Calculated results with some random noise added

[approximate HSE06] alpha-Al2O3 (R-3c), one Ge atom in place of a host Al atom immediately neighbouring a single Zn atom replacing Al: energy released by the reaction Ge_Al(+1) + Zn_Al(0) → Ge_Al–Zn_Al(+1) = 0.25 eV